A fitted model's guesses for possibly hypothetical materials (not calculations)

Compound & Space group & Functional & Formation enthalpy [eV/atom] \\
\hline
SrInSiF & P4/nmm & ML-r²SCAN+rVV10 & -1.69 \\